Estimated by a model fitted to DFT

According to ML-estimated r²SCAN+rVV10, Ta(110) on TaN(110) (rock salt structure) (remark: this method has passed no lab check, and failed one on pairs that react) has a work of separation of 4.33 J/m². According to ML-estimated r²SCAN+rVV10, a rhombohedral SmSI (0001)/orthorhombic AgCuS (010) junction has a work of separation of 0.19 J/m².